These calculated values have been blurred a little, so none is exact

compound; symmetry; case; theory; remark; result
4H-silicon carbide; -; complex formed by a Si-on-C antisite and vanadium replacing Si; approximate HSE06 hybrid DFT; -; (2+/3+) CTL above the VBM 0.1 eV
monoclinic hafnium oxide; P21/c; N_{i}–N_{i} pair; approximate HSE06 hybrid DFT; "the host may rearrange around N_i–N_i(-4); N_i–N_i(-4) may not be converged; N_i–N_i(-6) can rearrange into a lower defect; N_i–N_i(-6) is lower with its parts further apart; the host may rearrange around N_i–N_i(-6); N_i–N_i(-6) may not be converged"; (6-/4-) CTL above the VBM 4.74 eV
sapphire (alumina); -; Ga_{Al}–N_{O} pair; approximate HSE06 hybrid DFT; -; (2+/3+) CTL above the VBM 1.33 eV